BaPt<sub>4</sub>Zn<sub>4</sub> (I4/m, #87); ML-DFT (r2SCAN); resistivity times mean free path along worst axis 23 ×10⁻¹⁶ Ω m²
InGaAs (37.5% In)/In<sub>0.9375</sub>Ga<sub>0.0625</sub>As<sub>0.1875</sub>P<sub>0.8125</sub>, (001) orientation, at the in-plane lattice constant of InP; ML-HSE06 with spin–orbit coupling; predicted first layer's gap 0.6 eV
Bi<sub>2</sub>CrZr (R-3m, #166); ML-DFT (r2SCAN); lowest plasma frequency 2.8 eV
GaMg<sub>2</sub>O<sub>6</sub>Ta (R3, #146), temperature: 300 K; ML-DFT (r2SCAN); isochoric heat capacity 3.0 MJ/(m³ K)
In<sub>0.8125</sub>Ga<sub>0.1875</sub>As<sub>0.1875</sub>P<sub>0.8125</sub>/GaAsSb (31.25% Sb), (110) orientation, at the in-plane lattice constant of GaAs; ML-HSE06 with spin–orbit coupling; predicted second layer's gap 0.9 eV
Na3Ca2SbO6 (C2); ML-DFT (r2SCAN); cohesive energy with spin-orbit coupling 4.5 eV/atom
Mg<sub>2</sub>RhZn<sub>3</sub> (R-3m, #166); ML-DFT (r2SCAN); reflectance (650 nm) 58 %
CdSb<sub>8</sub> (I4/mmm, #139); ML-DFT (r2SCAN); volume 29 Å³/atom
C<sub>12</sub>H<sub>14</sub>Br<sub>2</sub>I<sub>4</sub>As<sub>2</sub>Pb (P2<sub>1</sub>/c, #14); ML-r²SCAN+rVV10; density 3.4 g/cm³
Rb2NpS2I2 (I4/mmm); ML-r²SCAN+rVV10 shifted to the HSE06 gap; onset of direct absorption at 10 per μm 2.4 eV
P-6m2 MoC(10-10) on Pmn21 Cu2HgSiS4(110); ML-r²SCAN+rVV10; shortest distance across 1.9 Å
As<sub>3</sub>GeHf<sub>3</sub>P<sub>2</sub>Zr<sub>3</sub> (C2/m, #12); ML-DFT (r2SCAN); highest plasma frequency 4.4 eV